# Neural-network predictions (not calculations)

| Formula | Space group | Theory | Remark | Result |
|---|---|---|---|---|
| orthorhombic NH$_4$CsBr$_2$ | Pnma | ML-r2SCAN | without LO-TO splitting | highest phonon wavenumber at q = 0 (without LO–TO splitting) 3430 cm^-1 |
| tetragonal CaZrO$_3$ | P4mm | ML-HSE06 with spin-orbit coupling where it matters, over all directions | - | conduction-band effective mass 0.6 m_0 |